Surrogate-model predictions

La(111) in contact with CaO(001) was studied in ML-predicted r²SCAN+rVV10 (remark: this method failed a lab check: a work of adhesion's change between two substrates), where its ideal work of separation equals 0.8 J m-2.